ML-DD-RSH-CAM gives C on As's site in BeZnGe2As4 (I-4) (remark: further charges may be stable) a transition level above valence band (0/-1) of 0.00 eV. ML-r2SCAN with HSE06 band edges gives substitutional Al on the Ge site in Ba₃NaGe₁₀OsO₁₇ (#160) (remark: further charges may be stable) a transition level above valence band (0/-1) of 1.51 eV. ML-DD-RSH-CAM gives Pt on Mg's site in MgS (Fm-3m) (remark: further charges may be stable) a transition level above valence band (0/-1) of 3.39 eV. ML-r2SCAN with HSE06 band edges gives substitutional O on the As site in BAs (#216) (remark: further charges may be stable) a transition level above valence band (0/-1) of 1.36 eV. ML-hybrid DFT (HSE06) predicts that substitutional Li on the Ra site in Ra₂GeO₄ (#62) (remark: further charges may be stable) has a transition level above valence band (0/-1) of 0.84 eV. ML-hybrid DFT (HSE06) gives substitutional F on the O site in HB₃O₅ (#4) (remark: further charges may be stable) a transition level above valence band (0/-1) of 5.67 eV. ML-r2SCAN with HSE06 band edges predicts that substitutional K on the Mg site in Mg₂SnGeN₄ (#31) (remark: further charges may be stable) has a transition level above valence band (0/-1) of 1.31 eV. ML-hybrid DFT (HSE06) predicts that substitutional Li on the Zn site in Cu₂ZnSiSe₂S₂ (#5) (remark: further charges may be stable) has a transition level above valence band (0/-1) of 0.10 eV. ML-r2SCAN with HSE06 band edges gives substitutional N on the Se site in Ag₂Al₂Se₃S (#5) (remark: further charges may be stable) a transition level above valence band (0/-1) of 0.44 eV. ML-DD-RSH-CAM predicts that substitutional F on the Se site in SiSeS (#65) (remark: further charges may be stable) has a transition level above valence band (0/-1) of 2.63 eV. ML-hybrid DFT (HSE06) gives the H interstitial in BaPdTe (#109) (remark: further charges may be stable) a transition level above valence band (0/-1) of 0.31 eV. ML-r2SCAN+rVV10 with HSE06 band edges predicts that interstitial O in MnSe₂O₅ (#15) (remark: further charges may be stable) has a transition level above valence band (0/-1) of 1.38 eV. ML-hybrid DFT (HSE06) predicts that In vacancy in InN (R-3m) (remark: further charges may be stable) has a transition level above valence band (0/-1) of 0.83 eV. ML-hybrid DFT (HSE06) predicts that interstitial N in CdHfN2 (P3m1) (remark: further charges may be stable) has a transition level above valence band (0/-1) of 1.24 eV. ML-r2SCAN with HSE06 band edges predicts that interstitial In in Ba₅In₂Sb₆ (#55) (remark: further charges may be stable) has a transition level above valence band (0/-1) of 0.58 eV. ML-hybrid DFT (HSE06) predicts that interstitial Al in Sr₃Al₂P₄ (#15) (remark: further charges may be stable) has a transition level above valence band (0/-1) of 1.84 eV. ML-hybrid DFT (HSE06) predicts that interstitial Sb in Sr₃Ag₃Sb₂As (#2) (remark: further charges may be stable) has a transition level above valence band (0/-1) of 0.13 eV. ML-DD-RSH-CAM predicts that substitutional W on the Y site in YTiSbO₆ (#163) (remark: further charges may be stable) has a transition level above valence band (0/-1) of 5.27 eV. ML-r2SCAN with HSE06 band edges predicts that O on F's site in Ba3Al2F12 (Pnnm) (remark: further charges may be stable) has a transition level above valence band (0/-1) of 3.46 eV. ML-hybrid DFT (HSE06) predicts that substitutional O on the S site in BiRhS (#198) (remark: further charges may be stable) has a transition level above valence band (0/-1) of 1.21 eV. ML-hybrid DFT (HSE06) predicts that substitutional O on the S site in SnS (#194) (remark: further charges may be stable) has a transition level above valence band (0/-1) of 0.66 eV. ML-hybrid DFT (HSE06) predicts that O vacancy in Ca9Ba2Zn4O14 (C2/m) (remark: further charges may be stable) has a transition level above valence band (0/-1) of 2.42 eV. ML-r2SCAN with HSE06 band edges predicts that the O vacancy in ScTaO₄ (#13) (remark: further charges may be stable) has a transition level above valence band (0/-1) of 5.07 eV. ML-r2SCAN+rVV10 with HSE06 band edges gives the F vacancy in CaSb₂F₁₂ (#2) (remark: further charges may be stable) a transition level above valence band (0/-1) of 5.53 eV. ML-r2SCAN with HSE06 band edges predicts that Mg on Al's site in Al2Sn(BO3)2F2 (I41/amd) (remark: further charges may be stable) has a transition level above valence band (0/-1) of 1.57 eV. ML-hybrid DFT (HSE06) predicts that interstitial Pt in In3Ga3PtWSe13 (R3m) (remark: further charges may be stable) has a transition level above valence band (0/-1) of 0.79 eV. ML-hybrid DFT (HSE06) gives a Li-on-S antisite defect in Li₃NpV₂S₆ (#12) (remark: further charges may be stable) a transition level above valence band (0/-1) of 1.44 eV. ML-r2SCAN+rVV10 with HSE06 band edges gives substitutional O on the I site in BiI₃ (#148) (remark: further charges may be stable) a transition level above valence band (0/-1) of 0.78 eV. ML-hybrid DFT (HSE06) gives substitutional Sc on the La site in LaPS₄ (#142) (remark: further charges may be stable) a transition level above valence band (0/-1) of 3.06 eV. ML-DD-RSH-CAM gives substitutional Al on the Si site in BeSiAsP (#24) (remark: further charges may be stable) a transition level above valence band (0/-1) of 0.04 eV. ML-r2SCAN with HSE06 band edges gives interstitial Ge in Lu4Ge3O12 (P-1) (remark: further charges may be stable) a transition level above valence band (0/-1) of 4.42 eV. ML-r2SCAN with HSE06 band edges predicts that Ge on As's site in Ta4Co5As5 (I-4) (remark: further charges may be stable) has a transition level above valence band (0/-1) of 0.97 eV.